ML-r²SCAN gives Ti23Mo23S12 in Fm-3m a permittivity at 633 nm (ε2) of 29.4.

ML-r²SCAN predicts that GdAuZn4Ge2 in P2 has a permittivity at 633 nm (ε2) of 28.1.

ML-r2SCAN+rVV10 gives Ra5Mg2N2 in C2/m a permittivity at 633 nm (ε2) of 7.4.

ML-r²SCAN predicts that Ca12Al4Ag9Ru2 in P4/nmm has a permittivity at 633 nm (ε2) of 12.0.

ML-r²SCAN predicts that Pd6Zn5Al in Cmmm has a permittivity at 633 nm (ε2) of 9.3.

ML-r²SCAN gives Sr5Y2Ga9Ag in R-3m a permittivity at 633 nm (ε2) of 22.3.

ML-r²SCAN predicts that NiRh2Sb3 in Pmm2 has a permittivity at 633 nm (ε2) of 16.8.

ML-r²SCAN predicts that Sc6RhIn5 in P213 has a permittivity at 633 nm (ε2) of 17.5.

ML-r²SCAN predicts that Ca4Ir3 in R-3m has a permittivity at 633 nm (ε2) of 18.0.

ML-r²SCAN predicts that ZrAl4 in Imma has a permittivity at 633 nm (ε2) of 29.5.

ML-r²SCAN predicts that Ti2Pd8P in Immm has a permittivity at 633 nm (ε2) of 31.3.

ML-r²SCAN gives PdRh6Ga5 in Cmmm a permittivity at 633 nm (ε2) of 20.7.